Estimated by a model fitted to DFT

## P-3m1 Ce2N2Se(01-11) on P-3m1 La2O2S(01-11)
estimated r2SCAN+rVV10 results
ideal work of separation (W<sub>sep</sub>): 1.63 J/m2

## Pa-3 PdSb2(110) on Im-3 CoSb3(110)
estimated r2SCAN+rVV10 results
remark: this method failed a lab check: work of separation
ideal work of separation (W<sub>sep</sub>): 1.73 J/m2